Estimated by a model fitted to DFT

wurtzite ZnO (P6₃mc, no. 186), Cuᵢ-Si_Zn pair / ML-HSE06 hybrid DFT / Eb (energy cost of separating the pair) for neutral pair from neutral constituents: -0.54 eV